Hf2Se3 (P-31c) by ML-DFT-HSE06 → estimated band gap 0.00 eV
Cu3Al2IrO6 (C2/m) by ML-r2SCAN+U and HSE06 → static dielectric constant 8.8
LaAlO3 (11-20) [R-3c]/ZrO2 (001) [P4_2/nmc] interface, coincidence cell 2 by ML-r2SCAN+rVV10 with HSE06 band edges → valence offset (film less substrate) 0.48 eV
GaP2O2N3 (Pbam) by ML-DFT-r2SCAN → static dielectric constant 9.1
GaAsSb (Sb fraction 0.5625)/InGaAs (In fraction 0.625) heterojunction, (001) orientation, at the in-plane lattice constant of InP by ML-HSE06 with spin–orbit coupling (remark: this method failed a lab check) → hole barrier from the first layer into the second 0.40 eV
Hf2Cr6FeS12 (Pm) by ML-DFT-r2SCAN (remark: without LO-TO splitting) → highest zone-center phonon 386 cm-1
Li3ScBr4Cl2 (P2_1/c) by ML-r2SCAN+rVV10 → shear modulus 14.2 GPa
SrIrGa3 (P-6m2) by ML-r2SCAN+rVV10 → shear modulus 33.3 GPa
NaSbO3/Sr0.5Pb0.5Zr0.5Ge0.5O3 on SrTiO3(001) by an ML model of a dielectric-dependent hybrid with spin–orbit coupling (remark: this method failed a lab check) → electron barrier from the first layer into the second 2.62 eV
Au5GaBi (P4/mmm) by ML-DFT-r2SCAN → plasma frequency 6.25 eV
ordered In1.5Al0.5O3 (R-3), Eu incorporated on the In sublattice by ML-r2SCAN with HSE06 band edges (remark: further charges may be stable) → transition level above valence band (0/-1) 3.43 eV
LaRh2 (100) [Fd-3m] deposited on AlF3 (01-12) [R-3c] by ML-r2SCAN+rVV10 with HSE06 band edges (remark: this method failed a lab check) → electron barrier 2.54 eV
NaNd2OsO6 (P2_1/c), (010) surface plane, from the bulk band edges by ML-DFT-HSE06 (remark: 4f levels left out) → ionization potential 5.82 eV
a-Hf0.48Sr0.42Si0.1O1.58 by ML-r2SCAN with HSE06's shift (remark: a learned potential made the glass; this method failed a lab check) → estimated Tauc gap 5.51 eV
GeSn (Sn fraction 0.09375)/SiGe (Ge fraction 0.28125) heterojunction, (001) orientation, at the in-plane lattice constant of GaAs by ML-HSE06 with spin–orbit coupling (remark: this method failed a lab check) → electron barrier from the first layer into the second -0.41 eV
La2NbCoSc (P4/mmm) by ML-DFT-r2SCAN → shear modulus 26.2 GPa